{"formula": "HgSnF₆", "sg": "R3̄", "xc": "ML-r2SCAN", "r²SCAN bandgap excluding SOC [eV]": 3.1}
{"formula": "ordered Hg₀.₅Cd₀.₅S", "sg": "Pmn2₁", "xc": "ML-r2SCAN", "r²SCAN bandgap excluding SOC [eV]": 0.6}
{"formula": "V₄Zn₃P₂O₁₈", "sg": "P2₁", "xc": "ML-r2SCAN", "r²SCAN bandgap excluding SOC [eV]": 3.1}
{"formula": "Li₁₀B₁₄O₂₅F₂", "sg": "F23", "xc": "ML-r2SCAN", "r²SCAN bandgap excluding SOC [eV]": 7.2}
{"formula": "B₁₁H₁₂NO₅P", "sg": "P2₁", "xc": "ML-r2SCAN", "r²SCAN bandgap excluding SOC [eV]": 4.0}
{"formula": "K₆InP₃", "sg": "P1̄", "xc": "ML-r2SCAN", "r²SCAN bandgap excluding SOC [eV]": 1.1}
{"formula": "Sb₁₈H₃₂N₈O₆PtS₄", "sg": "P1̄", "xc": "ML-r2SCAN", "r²SCAN bandgap excluding SOC [eV]": 1.7}
{"formula": "Sr3CaSi4N8", "sg": "P2/c", "xc": "ML-r2SCAN", "r²SCAN bandgap excluding SOC [eV]": 3.2}
{"formula": "BaTh₂P₂Se₂", "sg": "I4̄", "xc": "ML-r2SCAN", "r²SCAN bandgap excluding SOC [eV]": 1.2}
{"formula": "gallium fluoride", "sg": "Pm3̄m", "xc": "ML-r2SCAN", "r²SCAN bandgap excluding SOC [eV]": 5.9}
{"formula": "Cd5(BO3)3Cl", "sg": "C2221", "xc": "ML-r2SCAN", "r²SCAN bandgap excluding SOC [eV]": 2.4}
{"formula": "La₂UN₄", "sg": "Pbam", "xc": "ML-r2SCAN", "r²SCAN bandgap excluding SOC [eV]": 1.3}
{"formula": "CrB₁₂MoO₂₄", "sg": "P1̄", "xc": "ML-r2SCAN", "r²SCAN bandgap excluding SOC [eV]": 2.4}
{"formula": "Cs2NaInSb2", "sg": "Ibam", "xc": "ML-r2SCAN", "r²SCAN bandgap excluding SOC [eV]": 1.0}
{"formula": "AgSbP₂Se₆", "sg": "C2", "xc": "ML-r2SCAN", "r²SCAN bandgap excluding SOC [eV]": 1.0}
{"formula": "KCoBeH₆", "sg": "P312", "xc": "ML-r2SCAN", "r²SCAN bandgap excluding SOC [eV]": 2.5}
{"formula": "TaRhCuAl", "sg": "F4̄3m", "xc": "ML-r2SCAN", "r²SCAN bandgap excluding SOC [eV]": 0.2}
{"formula": "Li₂LaAlZn₂As₄", "sg": "P3m1", "xc": "ML-r2SCAN", "r²SCAN bandgap excluding SOC [eV]": 0.7}
{"formula": "C2HAg2BrN2S2", "sg": "P21/c", "xc": "ML-r2SCAN", "r²SCAN bandgap excluding SOC [eV]": 2.3}
{"formula": "Cs3Tl(SO4)2", "sg": "P-3m1", "xc": "ML-r2SCAN", "r²SCAN bandgap excluding SOC [eV]": 4.6}
{"formula": "LiZnN₂H₅F₄", "sg": "Pna2₁", "xc": "ML-r2SCAN", "r²SCAN bandgap excluding SOC [eV]": 5.5}
{"formula": "K2TiPoO2", "sg": "Cmcm", "xc": "ML-r2SCAN", "r²SCAN bandgap excluding SOC [eV]": 1.4}
{"formula": "Cs6K3Pa3S8O4", "sg": "P2/m", "xc": "ML-r2SCAN", "r²SCAN bandgap excluding SOC [eV]": 2.0}
{"formula": "CsLiTeCl₆", "sg": "P312", "xc": "ML-r2SCAN", "r²SCAN bandgap excluding SOC [eV]": 3.4}
{"formula": "Na₈TeO₆", "sg": "Pmn2₁", "xc": "ML-r2SCAN", "r²SCAN bandgap excluding SOC [eV]": 2.0}
{"formula": "C₁₅H₁₄Cl₂F₂O₂", "sg": "P1̄", "xc": "ML-r2SCAN", "r²SCAN bandgap excluding SOC [eV]": 3.4}
{"formula": "SrNi(MoO₄)₂", "sg": "P3̄", "xc": "ML-r2SCAN", "r²SCAN bandgap excluding SOC [eV]": 3.3}
{"formula": "TlBiIn2Br6", "sg": "P212121", "xc": "ML-r2SCAN", "r²SCAN bandgap excluding SOC [eV]": 2.4}
{"formula": "GdAlCl₆", "sg": "P1̄", "xc": "ML-r2SCAN", "r²SCAN bandgap excluding SOC [eV]": 3.6}
{"formula": "As₂₀H₁₄F₂Si₂", "sg": "P4̄b2", "xc": "ML-r2SCAN", "r²SCAN bandgap excluding SOC [eV]": 1.9}
{"formula": "SrMgTi₃O₈", "sg": "P4̄", "xc": "ML-r2SCAN", "r²SCAN bandgap excluding SOC [eV]": 3.6}
{"formula": "Rb₂Y₂ZrS₆", "sg": "C2/m", "xc": "ML-r2SCAN", "r²SCAN bandgap excluding SOC [eV]": 2.3}